Machine-learning estimates, not calculations

{"compound": "hexagonal NbN(10-11) deposited on CrB-type TaB(111)", "method": "ML-estimated r2SCAN+rVV10", "ideal work of separation (W_sep) [J m-2]": 4.4}
{"compound": "Cmcm TiSi2(021) on Pm-3m TbHg(110)", "method": "ML-estimated r2SCAN+rVV10", "ideal work of separation (W_sep) [J m-2]": 2.41}
{"compound": "RuAl(110)/Si-ended W5Si3-type W5Si3(110)", "method": "ML-estimated r2SCAN+rVV10", "remark": "this method has passed no lab check, and failed one on pairs that react", "separation work [J m-2]": 3.93}
{"compound": "I4/mcm Zr2Ni(110) on Cmc21 Al4CO4(110)", "method": "ML-estimated r2SCAN+rVV10", "remark": "this method failed a lab check: work of separation", "ideal work of separation (W_sep) [J m-2]": 2.26}
{"compound": "orthorhombic SrCO3(101) deposited on 4H SiC(11-20)", "method": "ML-estimated r2SCAN+rVV10", "ideal work of separation (W_sep) [J m-2]": 1.14}
{"compound": "tetragonal Ti2N(111) deposited on hexagonal Hf3Al3C5(0001)", "method": "ML-estimated r2SCAN+rVV10", "ideal work of separation (W_sep) [J m-2]": 3.06}
{"compound": "tetragonal SnF4(001) deposited on cubic Li3Sb(100)", "method": "ML-estimated r2SCAN+rVV10", "ideal work of separation (W_sep) [J m-2]": 1.5}
{"compound": "hexagonal Zr3Al3C5(0001) deposited on fcc Pt(111)", "method": "ML-estimated r2SCAN+rVV10", "ideal work of separation (W_sep) [J m-2]": 4.44}
{"compound": "hexagonal NdGa2(0001) deposited on cubic LiBr(110)", "method": "ML-estimated r2SCAN+rVV10", "remark": "this method failed a lab check: work of separation", "ideal work of separation (W_sep) [J m-2]": 0.74}
{"compound": "orthorhombic PtGe(101) deposited on rhombohedral Sb(0001)", "method": "ML-estimated r2SCAN+rVV10", "ideal work of separation (W_sep) [J m-2]": 1.13}
{"compound": "tetragonal HfH2(101) deposited on α-Ta(110)", "method": "ML-estimated r2SCAN+rVV10", "ideal work of separation (W_sep) [J m-2]": 3.76}
{"compound": "tetragonal TiAl(001) deposited on L10 NbIr(110)", "method": "ML-estimated r2SCAN+rVV10", "ideal work of separation (W_sep) [J m-2]": 5.81}